Machine-learning estimates, not calculations

ML-r2SCAN+rVV10 predicts that a NbB (001)/BPO₄ (100) junction (remark: this method failed a lab check: work of separation) has an ideal work of separation of 0.96 J m⁻². ML-r2SCAN+rVV10 gives P6/mmm TaB2(10-12) on F-43m ScAuSn(100) (remark: this method failed a lab check: work of separation) an ideal work of separation of 3.18 J m⁻². ML-r2SCAN+rVV10 predicts that Pm-3m BaNbO3(100) on R3m BaTiO3(11-20) (remark: this method failed a lab check: work of separation) has an ideal work of separation of 1.76 J m⁻². ML-r2SCAN+rVV10 predicts that a BaNb₇O₉ (001)/CoSi (100) junction has an ideal work of separation of 1.96 J m⁻². ML-r2SCAN+rVV10 gives a PrB₆ (111)/CaGa₄O₇ (110) junction (remark: this method failed a lab check: work of separation) an ideal work of separation of 1.62 J m⁻². ML-r2SCAN+rVV10 predicts that a MoSi₂ (101)/Cu (100) junction has an ideal work of separation of 3.32 J m⁻². ML-r2SCAN+rVV10 predicts that Pd(111) on CdF2(110) (fluorite structure) (remark: this method failed a lab check: a work of adhesion's change between two substrates) has an ideal work of separation of 1.1 J m⁻². ML-r2SCAN+rVV10 gives Cc Cu2SiSe3(010) on R3c BiAlO3(11-20) an ideal work of separation of 1.33 J m⁻². ML-r2SCAN+rVV10 predicts that a Pt₂Si (100)/KLaO₂ (0001) junction (remark: this method failed a lab check: work of separation) has an ideal work of separation of 0.53 J m⁻². ML-r2SCAN+rVV10 gives Li (110) deposited on CaMoO₄ (112) (remark: this method failed a lab check: a work of adhesion's change between two substrates) an ideal work of separation of 1.31 J m⁻². ML-r2SCAN+rVV10 gives a NbB₂ (101̄1)/Na₃OCl (110) junction (remark: this method failed a lab check: work of separation) an ideal work of separation of 0.95 J m⁻². ML-r2SCAN+rVV10 predicts that a TaB₂ (101̄1)/InTe (111) junction has an ideal work of separation of 1.23 J m⁻². ML-r2SCAN+rVV10 gives an IrSi (101)/YH₂ (111) junction an ideal work of separation of 2.35 J m⁻². ML-r2SCAN+rVV10 predicts that a TaSi₂ (0001)/Bi₂Te₂S (0001) junction (remark: this method failed a lab check: work of separation) has an ideal work of separation of 0.84 J m⁻². ML-r2SCAN+rVV10 gives a Ti₃B₄ (001)/WSi₂ (001) junction an ideal work of separation of 3.76 J m⁻². ML-r2SCAN+rVV10 gives a TiIr₃ (100)/ZnGa₂O₄ (100) junction (remark: this method failed a lab check: work of separation) an ideal work of separation of 2.81 J m⁻². ML-r2SCAN+rVV10 predicts that a PaIr₃ (111)/YPd₃ (100) junction has an ideal work of separation of 3.71 J m⁻². ML-r2SCAN+rVV10 predicts that P4/nmm PbBrF(001) on Fd-3m ZnGa2O4(100) has an ideal work of separation of 0.92 J m⁻². ML-r2SCAN+rVV10 gives Fm-3m Co(100) on I41md TaAs(001) an ideal work of separation of 5.25 J m⁻². ML-r2SCAN+rVV10 predicts that a TiW (110) [bcc (110)]/SnO₂ (110) junction (remark: this method failed a lab check: work of separation) has an ideal work of separation of 3.09 J m⁻². ML-r2SCAN+rVV10 gives P4/mmm TiAl(001) on R-3m Ba3As2O8(01-15) (remark: this method failed a lab check: work of separation) an ideal work of separation of 2.36 J m⁻². ML-r2SCAN+rVV10 gives a Ga (001)/Pt (111) junction an ideal work of separation of 3.68 J m⁻². ML-r2SCAN+rVV10 gives Fm-3m PtIn2(111) on Fm-3m TiC(100) an ideal work of separation of 1.32 J m⁻². ML-r2SCAN+rVV10 predicts that P42/mnm IrO2(101) on P4/nmm ZrSiS(001) has an ideal work of separation of 1.18 J m⁻². ML-r2SCAN+rVV10 predicts that K (110) deposited on Ta-terminated Ta₂N (0001) (remark: this method has passed no lab check, and failed one on pairs that react) has an ideal work of separation of 1.17 J m⁻². ML-r2SCAN+rVV10 gives a Mo₅Si₃ (101)/NbPd₃ (112) junction an ideal work of separation of 4.18 J m⁻². ML-r2SCAN+rVV10 gives a CoF₂ (101)/AgInSe₂ (110) junction an ideal work of separation of 0.48 J m⁻². ML-r2SCAN+rVV10 predicts that a ScSi (010)/Co₂FeAl (110) junction has an ideal work of separation of 2.75 J m⁻². ML-r2SCAN+rVV10 gives a Nb (100)/HgIn (011̄2) junction an ideal work of separation of 2.62 J m⁻². ML-r2SCAN+rVV10 gives a LuIr₂ (110)/Sc₂S₃ (001) junction (remark: this method failed a lab check: work of separation) an ideal work of separation of 2.03 J m⁻². ML-r2SCAN+rVV10 gives a Mg₂PN₃ (100)/AlF₃ (0001) junction an ideal work of separation of 0.55 J m⁻². ML-r2SCAN+rVV10 predicts that I222 Ag2BaSnS4(100) on R-3m Ge4As2Te7(0001) has an ideal work of separation of 0.32 J m⁻².